# Machine-learning estimates for possibly hypothetical materials (not simulated directly)

We ran ML-r²SCAN+rVV10 with HSE06 band edges on brownmillerite Ba2In2O5(100) grown on cubic PtP2(100) and found that its hole barrier from Ba2In2O5 into PtP2 is -0.51 eV.
We ran ML-r2SCAN on Na2CuPS4 [I-4, No. 82] and found that its predicted band gap is 2.33 eV.
We ran ML-r²SCAN+rVV10 on a (11-2) slab of Rh3Te4 [C2/m, No. 12] and found that its γ_surf is 0.68 J m-2.
When a monoclinic Pt5Se4(001)/hexagonal BaAgP(10-12) stack, lattice match 3 is calculated with ML-r²SCAN+rVV10 with HSE06 band edges (remark: this method failed a lab check), the Schottky barrier height for electrons is 0.69 eV.
When Ta0.45Al0.4Si0.15O2.025 glass is calculated with ML-r2SCAN (remark: a learned potential made the glass), the ΔEf is -3.00 eV/atom.
When calcium in aluminum at 800 K is calculated with ML-r2SCAN, the ΔG_seg at grain boundaries is -1.06 eV.
When YNi4As [Cmmm, No. 65] is calculated with ML-HSE06+D3, the formation energy from the elements is -0.56 eV/atom.
We ran ML-r²SCAN+U on MnFe12Co4Ni6Ge3O26 [P1, No. 1] and found that its formation energy from the elements is -1.38 eV/atom.
We ran ML-r2SCAN on Ca6Hf3Zn6CdS19 [P-1] and found that its incompressibility is 61 GPa.
When iridium in platinum at 900 K is calculated with ML-r2SCAN, the ΔG_seg at grain boundaries is 0.05 eV.
When hexagonal CuScO2(11-20)/tetragonal TiAlN2(001) [rock salt (100)] is calculated with ML-r²SCAN+rVV10 (remark: this method failed a lab check), the ideal work of separation is 2.04 J m-2.
We ran ML-r2SCAN on amorphous SiO2/HfO2 with a mixed-oxide dipole layer (75% Li, 25% B) (remark: a learned potential made the glass; this method failed a lab check; the HfO2 is largely crystalline) and found that its Vth change is -0.806 V.